Estimates, from a fitted model

Columns: ML-estimated refractive index; ML-estimated melting temperature T_m [K]
LaBSO6 1.70, 1470
BaNi3O4 2.15, 1779
RbI0.05Br0.95 1.57, 943
Ba3Ga2H12O12 1.65, 882
Gd4Si3O12 (I-43d, No. 220) 1.84, 2109
Ca3Fe2Ge2.95C0.05O12 1.94, 1686
RbSr2Ta3O10 2.02, 1917
Ba3Al2H12O12 1.63, 881